Surrogate-model predictions

A15 W(110)/In2O3(110) stack by ML-estimated r2SCAN+rVV10 (remark: this method failed a lab check: work of separation) => separation work 3.37 J m⁻²
P6/mmm FeSn(0001) on Im-3m Mo(110) by ML-estimated r2SCAN+rVV10 => separation work 4.54 J m⁻²